ML-r2SCAN+rVV10 with HSE06 band edges predicts that the KCl(110) [Fm-3m]/MoTe2(0001) [P6_3/mmc] heterojunction has a barrier height for holes going from the film to the substrate of -2.29 eV.
ML-r2SCAN+rVV10 with HSE06 band edges gives Fm-3m MgO(100) on P-3m1 ZrSe2(0001) a barrier height for holes going from the film to the substrate of -0.71 eV.
ML-r2SCAN+rVV10 with HSE06 band edges predicts that the ZnAs2(100) [P2_1/c]/GeTe(100) [Fm-3m] heterojunction has a barrier height for holes going from the film to the substrate of -0.37 eV.
ML-r2SCAN+rVV10 with HSE06 band edges predicts that the BiOF(001) [P4/nmm]/Y2GeO5(10-1) [C2/c] heterojunction has a barrier height for holes going from the film to the substrate of -0.04 eV.
ML-r2SCAN+rVV10 with HSE06 band edges gives the BaSnO3(100) [Pm-3m]/SrTiO3(100) [Pm-3m] heterojunction a barrier height for holes going from the film to the substrate of -0.50 eV.
ML-r2SCAN+rVV10 with HSE06 band edges gives the Li2ZrF6(10-10) [P-31m]/Bi2Al4O9(100) [Pbam] heterojunction, lattice match 2 a barrier height for holes going from the film to the substrate of -4.59 eV.
ML-r2SCAN+rVV10 with HSE06 band edges predicts that the RbLaS2(10-14) [R-3m]/RbN3(001) [I4/mcm] heterojunction has a barrier height for holes going from the film to the substrate of 1.22 eV.
ML-r2SCAN+rVV10 with HSE06 band edges predicts that the LaLuO3(001) [Pnma]/Li2CN2(101) [I4/mmm] heterojunction has a barrier height for holes going from the film to the substrate of -0.37 eV.
ML-r2SCAN+rVV10 with HSE06 band edges predicts that the CaTiO3(001) [Pnma]/AgAlSe2(110) [I-42d] heterojunction, lattice match 2 has a barrier height for holes going from the film to the substrate of -2.62 eV.
ML-r2SCAN+rVV10 with HSE06 band edges gives R-3m NaHoS2(10-14) on Fd-3m Si(100), fit 3 (remark: 4f levels left out) a barrier height for holes going from the film to the substrate of -2.02 eV.
ML-r2SCAN+rVV10 with HSE06 band edges predicts that the BaSnO3(110) [Pm-3m]/NdNbO4(010) [C2/c] heterojunction (remark: 4f levels left out) has a barrier height for holes going from the film to the substrate of 0.07 eV.
ML-r2SCAN+rVV10 with HSE06 band edges predicts that the MgF2(110) [P4_2/mnm]/GaAs(110) [F-43m] heterojunction has a barrier height for holes going from the film to the substrate of -6.52 eV.
ML-r2SCAN+rVV10 with HSE06 band edges predicts that P63/mmc BN(0001) on P-1 Ca2V2O7(101), fit 3 has a barrier height for holes going from the film to the substrate of 1.08 eV.
ML-r2SCAN+rVV10 with HSE06 band edges gives P63/mmc MgMoN2(10-12) on F-43m GaAs(100) a barrier height for holes going from the film to the substrate of 0.30 eV.
ML-r2SCAN+rVV10 with HSE06 band edges gives Fd-3m C(110) on F-43m CdS(110) a barrier height for holes going from the film to the substrate of 0.52 eV.
ML-r2SCAN+rVV10 with HSE06 band edges predicts that the InP(110) [F-43m]/SnO2(100) [P4_2/mnm] heterojunction has a barrier height for holes going from the film to the substrate of 2.58 eV.